Neural-network predictions (not simulated directly):

ML-r2SCAN meta-GGA gives Yb2Bi4IClO8 (space group P-1) a vibrational Helmholtz free energy at 200 K of 23.8 meV per atom.
ML-r2SCAN+rVV10 predicts that Sb4TeS5 (space group Pmc2_1) has a vibrational Helmholtz free energy at 200 K of -2.7 meV per atom.
ML-r2SCAN meta-GGA gives RbNaAl2O(AsO4)2 (space group Pnma) a vibrational Helmholtz free energy at 200 K of 63.5 meV per atom.
ML-r2SCAN meta-GGA gives Co3GaAl2 (space group P4/mmm) a vibrational Helmholtz free energy at 200 K of 36.2 meV per atom.
ML-r2SCAN meta-GGA predicts that Na2GeO3 (space group Cmc2_1) has a vibrational Helmholtz free energy at 200 K of 50.8 meV per atom.
ML-r2SCAN meta-GGA gives Sr2H3Cl (space group P-3m1) a vibrational Helmholtz free energy at 200 K of 72.2 meV per atom.
ML-r2SCAN meta-GGA gives YW (space group Fd-3m) a vibrational Helmholtz free energy at 200 K of -6.3 meV per atom.
ML-r2SCAN meta-GGA predicts that the thallium barium niobium oxide TlBa2Nb3O10 (space group P4/mmm) has a vibrational Helmholtz free energy at 200 K of 38.9 meV per atom.
ML-r2SCAN meta-GGA predicts that the lithium tin niobium oxide LiSnNbO5 (space group Pnma) has a vibrational Helmholtz free energy at 200 K of 59.0 meV per atom.
ML-r2SCAN meta-GGA predicts that the magnesium gallium tantalum oxide Mg2GaTaO6 (space group P2_1/c) has a vibrational Helmholtz free energy at 200 K of 61.8 meV per atom.
ML-r2SCAN meta-GGA predicts that KAgS2O7 (space group P-1) has a vibrational Helmholtz free energy at 200 K of 66.2 meV per atom.
ML-r2SCAN meta-GGA predicts that the yttrium copper oxide Y2Cu2O5 (space group I4_1/amd) has a vibrational Helmholtz free energy at 200 K of 45.0 meV per atom.
ML-r2SCAN+rVV10 gives Be2SnSiP4 (space group P2_1) a vibrational Helmholtz free energy at 200 K of 53.3 meV per atom.
ML-r2SCAN meta-GGA predicts that the cobalt magnesium aluminum oxide CoMg14AlO16 (space group P4/mmm) has a vibrational Helmholtz free energy at 200 K of 69.8 meV per atom.
ML-r2SCAN meta-GGA gives the europium fluoride EuF3 (space group Pmmn) a vibrational Helmholtz free energy at 200 K of 29.8 meV per atom.
ML-r2SCAN meta-GGA predicts that AuAsSiP3 (space group Cm) has a vibrational Helmholtz free energy at 200 K of 25.7 meV per atom.
ML-r2SCAN meta-GGA predicts that the lutetium bismuth oxide LuBiO3 (space group C2/c) has a vibrational Helmholtz free energy at 200 K of 32.5 meV per atom.
ML-r2SCAN meta-GGA predicts that the cadmium zinc oxide CdZnO2 (space group P-4m2) has a vibrational Helmholtz free energy at 200 K of 35.0 meV per atom.
ML-r2SCAN meta-GGA predicts that KBePO4 (space group Cmce) has a vibrational Helmholtz free energy at 200 K of 85.3 meV per atom.
ML-r2SCAN meta-GGA predicts that the potassium scandium sulfide KScS2 (space group R-3m) has a vibrational Helmholtz free energy at 200 K of 19.1 meV per atom.
ML-r2SCAN+rVV10 predicts that the mercury bismuth manganese selenide Hg3Bi3MnSe8 (space group R-3m) has a vibrational Helmholtz free energy at 200 K of -26.1 meV per atom.
ML-r2SCAN+rVV10 gives Na4Al3SnTe5O4 (space group Pnma) a vibrational Helmholtz free energy at 200 K of 19.5 meV per atom.
ML-r2SCAN meta-GGA predicts that PrTmO3 (space group Pnma) has a vibrational Helmholtz free energy at 200 K of 37.4 meV per atom.
ML-r2SCAN meta-GGA predicts that Zr2As (space group I4/mmm) has a vibrational Helmholtz free energy at 200 K of 9.1 meV per atom.
ML-r2SCAN meta-GGA predicts that TiCoBi (space group F-43m) has a vibrational Helmholtz free energy at 200 K of 12.8 meV per atom.
ML-r2SCAN+U predicts that Na2CoP2O7 (space group P-1) has a vibrational Helmholtz free energy at 200 K of 72.4 meV per atom.
ML-r2SCAN meta-GGA gives HfFe4Al8 (space group I4/mmm) a vibrational Helmholtz free energy at 200 K of 36.0 meV per atom.
ML-r2SCAN meta-GGA predicts that Y2Mg3CuSn2Se9 (space group P-6m2) has a vibrational Helmholtz free energy at 200 K of -4.1 meV per atom.
ML-r2SCAN meta-GGA gives Rh2Al5 (space group P63/mmc) a vibrational Helmholtz free energy at 200 K of 31.3 meV per atom.
ML-r2SCAN meta-GGA gives NiAs16Os7 (space group I4/m) a vibrational Helmholtz free energy at 200 K of 17.7 meV per atom.
ML-r2SCAN+U gives MoB2O6 (space group P2/c) a vibrational Helmholtz free energy at 200 K of 99.8 meV per atom.
ML-r2SCAN+rVV10 predicts that GaSe6F2 (space group P-1) has a vibrational Helmholtz free energy at 200 K of 2.9 meV per atom.